crystal & functional & remark & ΔE$_{form}$ [eV per atom] \\
\hline
GeAsTeSe glass (atomic ratio Ge:As:Te:Se = 22:43:27:8) & ML-r²SCAN+rVV10 & a learned potential made the glass & 0.06 \\